trigonal Ti6O (0001) on cubic Gd2O3 (110) | ML-r²SCAN+rVV10 with HSE06 band edges (remark: this method failed a lab check; 4f levels left out) | n-type Schottky barrier: 1.00 eV
KYThPdO6 (space group P-1, #2), Y vacancy hopping, ion charge: 3, path: the easiest | ML-HSE06 on a learned potential's paths | migration energy barrier: 2.65 eV
yttrium iron tungsten oxide Y16FeW7O48 (space group P1, #1), at a temperature of 300 K | ML-r²SCAN | isotopically pure lattice thermal conductivity: 2.91 W/mK
magnesium iron copper arsenide MgFe3CuAs4 (space group P-43m, #215) | ML-r²SCAN | elastic shear modulus: 20.3 GPa
Ta2CuH15C4N4O8 (space group P-1, #2) | ML-r²SCAN+rVV10 | electron effective mass m*: 8.1 m₀
amorphous tellurium hafnium oxide (Hf/(Te+Hf) = 0.41) | ML-r²SCAN+rVV10 (remark: a learned potential made the glass) | Young's modulus of elasticity: 64 GPa
ThCr2Si2-type ScCo2Si2 | ML-r²SCAN | room-temperature resistivity: 12.5 μΩ cm
BaMgBe2(BO3)2F2 (space group P-3c1, #165), at a temperature of 300 K | ML-r²SCAN | isotopically pure lattice thermal conductivity: 5.0 W/mK
ErAs on c-BN(001) | ML-r²SCAN with HSE06 band edges (remark: this method failed a lab check; 4f levels left out) | n-type Schottky barrier: 3.68 eV
Rb3AsS4 (space group Pmn21) | ML-HSE06 with spin-orbit coupling where it matters, averaged at 300 K, over all directions | avg. mh* at the HSE06 level: 3.22 m₀
cadmium dysprosium sulfide CdDy2S4 (space group Pnma, #62) | ML-r²SCAN+rVV10 | electron effective mass m*: 0.67 m₀
ZnFe6Si7Pd42 (space group Pc, #7) | ML-r²SCAN | bulk modulus B: 180 GPa
hexagonal Ti2AlC (0001) on orthorhombic CsS (011) | ML-r²SCAN+rVV10 with HSE06 band edges (remark: this method failed a lab check) | n-type Schottky barrier: 2.00 eV
FrPbBiCl6 (space group P312) | ML-HSE | predicted energy band gap: 4.47 eV
SrSc2O4 (space group Pnma), Mg on Sc's site | ML-r²SCAN with HSE06 band edges (remark: further charges may be stable) | (0/-) charge transition level above the VBM: 0.92 eV
Yb3Si5 contact on Ga2AsSb (110) | ML-r²SCAN | interface energy per unit area: 0.19 J/m2
Ni2B contact on AlGaAs2 (001) | ML-r²SCAN | interface energy per unit area: 1.36 J/m2
intermetallic Ca2CuAl7 (space group P-4m2, #115) | ML-r²SCAN | bulk modulus B: 65 GPa
emplectite (BiCuS2), Ni_Cu | ML-r²SCAN+rVV10 with HSE06 band edges (remark: further charges may be stable) | (0/-) charge transition level above the VBM: 1.13 eV
amorphous SiO2/HfO2 stack with an oxide layer whose cations are 75% gadolinium and 25% niobium | ML-r²SCAN (remark: a learned potential made the glass; this method failed a lab check; the HfO2 is largely crystalline) | gate threshold voltage shift: -0.305 V
hexagonal Er (10-10)/cubic Ti3InN (100) interface | ML-r²SCAN+rVV10 (remark: this method failed a lab check) | W_sep: 2.74 J/m2
Sr0.5Ca0.5SnO3–BaTiO3 heterointerface grown on KTa0.75Nb0.25O3(001) | an ML model of a dielectric-dependent hybrid + SOC (remark: this method failed a lab check) | VBO (Sr0.5Ca0.5SnO3 relative to BaTiO3): -1.06 eV
SAs (space group P63/mmc) | ML-r²SCAN | elastic shear modulus: 11.7 GPa
WRuSi (space group Ima2), Ru and W on each other's sites, charge: 0 | ML-r²SCAN | antisite pair formation energy (nearby sites): 0.20 eV
intermetallic Co2Ta2W3Ni2 (space group I4/mmm, #139) | ML-r²SCAN | elastic shear modulus: 105 GPa
C5H6N4O (space group P21) | ML-HSE | ε∞: 2.83
NbGa3 contact on ZnS (110) | ML-r²SCAN with HSE06 band edges (remark: this method failed a lab check) | n-type Schottky barrier: 1.35 eV
beryllium in hexagonal close-packed cobalt at 750 K | ML-r²SCAN | Gibbs energy of GB segregation: -0.28 eV
amorphous Si57Ti43 oxide | ML-r²SCAN (remark: a learned potential made the glass) | predicted band gap including tail states: 3.28 eV
Sr4Pd3Bi8 (space group P-4m2) | ML-r²SCAN+rVV10 | predicted energy band gap: 0.00 eV
Ag3In contact on CdTe (001) | ML-r²SCAN with HSE06 band edges (remark: this method failed a lab check) | n-type Schottky barrier: 0.33 eV
Au3Pd6Ga2 (space group Im-3m) | ML-r²SCAN | ΔHf: -0.34 eV/atom